The numbers that follow are not calculations or measurements: all are machine-learned estimates of what the specified method would give. Some random noise has been added.

According to surrogate r2SCAN+rVV10, the relaxed separation energy per unit area for a layer of TiN(001) on a substrate of Mo-ended Mo2B(001) (CuAl2 structure) with H at a coverage of 0.42 ML sandwiched between them (remark: this method has passed no lab check, and failed one on pairs that react) equals about 1.14 J/m2.
For Ag(111)/sinoite-type Si2N2O(010) with O at an areal density of 12.8 nm^-2 between film and substrate (remark: this method failed its lab check), the separation energy per unit area (after relaxation, impurity kept on the side that minimizes the energy) at the surrogate r2SCAN+rVV10 level of theory is about 2.1 J/m².
In surrogate r2SCAN, the interface segregation energy (referenced to the dopant inside the semiconductor, negative if the best interface site attracts it) associated with a single Al interstitial at the boundary between Si(001) and a film of amorphous Al2O3 (remark: an idealized interface; a learned potential made the glass) is about -1.94 eV.
The surrogate HSE06 functional places the binding energy (cost of moving the two defects far apart, all species neutral) for an interstitial Fe atom as a nearest neighbour of a single Na interstitial in germanium at 1.1 eV.
Surrogate HSE06 puts the neutral complex binding energy for the 1NN complex of the Co interstitial with a single W interstitial in silicon at 1.5 eV.
The neutral complex binding energy obtained with surrogate HSE06 for the first-neighbour pair formed by the Br_C substitutional defect and Be on the Si sublattice in 3C-SiC is 5.0 eV.
Modelling the TaN/Ge(111) interface with a single Si atom replacing Ge (remark: an idealized interface) with surrogate r2SCAN, one finds that the segregation energy (best interface site versus semiconductor bulk, negative values favour pile-up) is -0.51 eV.
The surrogate HSE06 data give the neutral-pair binding energy (positive when the pair is more stable than its separate neutral parts) for interstitial Pt in the first coordination shell of Fe on the Ge sublattice in SiGe, ordered as zinc blende (the real alloy is random) as 1.73 eV.
For the best-site segregation energy for B on a host lattice site at the junction of La (fcc) and Si(001) (remark: an idealized interface), the surrogate r2SCAN value is about -0.5 eV.
Result for SiGe, ordered as zinc blende (the real alloy is random) with a single W interstitial sitting right next to W at a site normally held by Si, surrogate HSE06 level, pair binding energy (energy of the isolated neutral defects minus that of the neutral pair): 2.21 eV.
If you need the dopant segregation energy (positive if the dopant prefers the semiconductor interior to every interface site) for one Nb atom in an interstitial position at the Si(001) face beneath a layer of Au2Ga (remark: an idealized interface), surrogate r2SCAN gives about -1.8 eV.
In the case of a vacant Se site and Pt substituting for W in adjacent positions in the bulk 2H-WSe2 lattice, the binding energy (drop in energy from two distant neutral defects to one neutral pair) from surrogate HSE06 is about 1.61 eV.
With the surrogate HSE06 functional, the complex binding energy (sum of the two neutral formation energies minus that of the neutral pair) for the Sb-on-O substitution and the Cr_i defect in adjacent positions in the Cu2O (Pn-3m) lattice works out to 1.85 eV.
